Machine-learning estimates for possibly hypothetical materials

When Mo8GaAl3Nb6Ta18 (P-3m1, No. 164) is calculated with ML-r2SCAN, the smallest principal plasma frequency is 2.8 eV.
We ran ML-r2SCAN on Cu2Mn10Zr (Cmcm, No. 63) and found that its smallest principal plasma frequency is 1.2 eV.
We ran ML-r2SCAN on Ni2Sb3Te (Pm) and found that its smallest principal plasma frequency is 3.9 eV.
When CuMnSe2 (I-42d) is calculated with ML-r2SCAN, the smallest principal plasma frequency is 3.4 eV.
When Pt2Pd2Cu (I4/mmm, No. 139) is calculated with ML-r2SCAN, the smallest principal plasma frequency is 4.7 eV.
We ran ML-r2SCAN on Ir6LaGeAs3 (P-6m2, No. 187) and found that its smallest principal plasma frequency is 2.8 eV.
When MgSnPd2 (P4/mmm) is calculated with ML-r2SCAN, the smallest principal plasma frequency is 6.8 eV.
When Ag5Au6Y (Cmmm, No. 65) is calculated with ML-r2SCAN, the smallest principal plasma frequency is 4.9 eV.
We ran ML-r2SCAN on BaAl6Ga6Si4Rh8 (Fmm2, No. 42) and found that its smallest principal plasma frequency is 1.9 eV.
We ran ML-r2SCAN on Y2Mn3Co8Si4Ir3 (P4/nmm, No. 129) and found that its smallest principal plasma frequency is 1.5 eV.
When Al2Ni3Y (P6/mmm, No. 191) is calculated with ML-r2SCAN, the smallest principal plasma frequency is 3.3 eV.
When Ag2In8Zn2La3As3 (C2/m, No. 12) is calculated with ML-r2SCAN, the smallest principal plasma frequency is 1.9 eV.